Estimates, from a fitted model

Columns: ML-estimated enthalpy of formation [eV per atom]; ML-estimated Debye temperature [K]; ML-estimated bulk modulus [GPa]; ML-estimated melting point [K]; ML-estimated room-temperature thermal conductivity [W/(m K)]
Gd2PbWO7 | -2.85 324 123 1868 1.2
CoAu3 | 0.10 189 163 1190 43
ZnP2O4 | -2.02 345 38.8 808 2.6
Cs2TeO4 | -1.65 172 23.3 1038 1.2
Li2Bi2Au6SO16 | -0.84 230 64 996 1.7
Ho3S4 | -2.33 280 93 2074 3.7
Cl3Hf2 | -1.67 218 41.3 1162 2.8
TiTc2 | -0.34 368 248 2238 23
Ce3Hg5 | -0.52 154 60 1242 10
TaAu2 | -0.11 240 194 1771 28
Cs2ZnH4 | -0.33 168 11.8 595 1.1
MgH8SeO8 (P21/c) | -1.26 403 29.3 523 1.3
HICl2 | -0.28 130 7.4 241 1.0
KSi2 | -0.11 333 29.8 1034 4.4
Rb6Ho21Se34Cl | -2.04 201 42.0 1800 1.3
Cr0.1Te0.9 | -0.07 149 25.3 718 1.4
Rb4Mg3Pb2O9 | -1.92 293 62 1387 2.2
Na6Zn3H20Ru2 | -0.21 357 24.3 638 1.6
FeCl | -0.83 215 32.6 855 3.2
LiCu2Se2 | -0.56 234 53 1074 7.7
LaCdO3 | -2.52 336 120 1812 3.0
NaAuBr4 | -0.74 112 13.5 474 0.54
TaCrS4 | -1.04 273 47.6 1504 5.4
Y3Pb4Se2I4Br9 | -1.37 129 20.8 863 0.42
cubic NbNi2 (Fd-3m) | -0.23 407 210 1673 33
Mn4O8Ti | -2.28 527 150 1668 2.8
LaH2.61Cl0.29 | -0.90 357 55 1392 3.6
NiH2 | 0.01 589 144 902 40
CeSiS4 | -1.56 293 52 1539 1.6
P2S | -0.21 237 11.9 666 8
Ru16.42Si3.98P0.02 | -0.19 397 282 1975 15
Y4Zn23Ni6 | -0.34 367 100 1190 33